# Neural-network predictions for real and hypothetical materials (not simulated directly)

Calculations on monoclinic TlYMnSe₃ (C2/m) with ML-DD-r²SCANH with spin-orbit coupling yield a predicted band-gap energy of 2.29 eV.

Calculations on orthorhombic K₂SrI₂Br₂ (Ama2) with ML-hybrid DFT (HSE06) yield a predicted band-gap energy of 5.05 eV.